Estimated by a model fitted to DFT

When Fm-3m CoO(100) on P-3m1 HfSe2(0001) is calculated with estimated r2SCAN+rVV10, the work of separation is 0.67 J/m².

When Pt$_{2}$Ge$_{3}$ (100) [Pnma] on Nb$_{2}$B$_{3}$ (010) [Cmcm] is calculated with estimated r2SCAN+rVV10, the work of separation is 4.2 J/m².